These notes report only estimates from a machine-learned model of what the named methods would give, not calculations or measurements. Some random noise has been added.

The ML-hybrid DFT (HSE06) prediction for the interstitial trapping energy of the complex formed when an interstitial Fe atom joins the Mg3V cluster in Si-I (remark: all defects neutral) is 2.9 eV.
ML-hybrid DFT (HSE06) puts the attachment energy (one extra neutral interstitial joining a neutral cluster, positive if bound) for the Zn_i defect bound to a cluster of two Al substituted next to a vacancy in diamond-cubic Ge (Fd-3m) at 3.3 eV.
With the ML-hybrid DFT (HSE06) functional, the association energy (positive = bound) for neutral pair from neutral constituents for the Bi(Si)-N(Si) complex in elemental silicon works out to 1.68 eV.
Modelling substitutional Te neighboring substitutional Se in diamond-cubic germanium (Fd-3m) with ML-hybrid DFT (HSE06), one finds that the association energy (> 0 is attractive) for neutral defects is about 1.9 eV.
For the Ba–Fe complex (Ba_{Ge}–Fe_{i}) in zinc blende Si0.5Ge0.5 (F-43m, cubic, ordered alloy), we find the ML-hybrid DFT (HSE06) binding energy (positive if they attract) (between neutral defects) to be about 3.0 eV.
For a single SeS3V defect in diamond cubic Si (Fd3̄m), ML-hybrid DFT (HSE06) gives the total neutral-cluster binding energy as about 10.6 eV.
Our ML-hybrid DFT (HSE06) estimate of the pair binding energy for neutral defects (energy cost of separating the pair) for the gold-indium pair (Au_Ge–In_Ge) in α-Ge is 0.6 eV.
The ML-hybrid DFT (HSE06) E_bind for neutral pair from neutral constituents (energy cost of separating the pair) for the F_Ge–Ptᵢ pair in zinc blende Si₀.₅Ge₀.₅ (ordered alloy) is 3.19 eV.
Based on ML-hybrid DFT (HSE06), the total cluster binding energy for a vacant site bordered by two Te and one In in substitutional positions in Si-I (remark: all defects neutral) is estimated at 7.52 eV.
For Ga on Si's site next to interstitial Al in zinc-blende SiGe (F-43m, an ordered alloy), the ML-hybrid DFT (HSE06) E_bind for neutral defects (energy released on pairing) is 1.5 eV.
Using ML-hybrid DFT (HSE06), we find that the binding energy (positive if they attract) (between neutral defects) for Cu on Si's site next to Ni on Si's site in zinc-blende SiGe (F-43m, an ordered alloy) is about 0.4 eV.
The ML-hybrid DFT (HSE06) functional places the association energy (neutral defects, positive if bound) for a defect pair of a vanadium-for-Ge substitution and a W-for-Si substitution in zincblende SiGe (ordered alloy phase) at 2.10 eV.
The E_bind for neutral defects (energy cost of separating the pair) that ML-hybrid DFT (HSE06) assigns to O incorporated on the Si sublattice neighboring F in an interstitial position (O_Si–F_i) in zinc-blende SiGe (#216, an ordered alloy) is 2.3 eV.
Entry for diamond-cubic Ge containing Cl at an interstitial site attached to the CV complex (remark: all defects neutral): ML-hybrid DFT (HSE06) interstitial-to-cluster binding energy = 3.0 eV.
Using ML-hybrid DFT (HSE06), we find that the binding energy (neutral defects, isolated defects minus complex) for the Ru-Zr pair (Ru_i–Zr_Ge) in zinc-blende SiGe (an ordered alloy) is 2.0 eV.
The ML-hybrid DFT (HSE06) number for the binding energy for neutral defects (positive if bound) of a substitutional N impurity neighboring a substitutional Ca impurity in α-germanium is 2.9 eV.
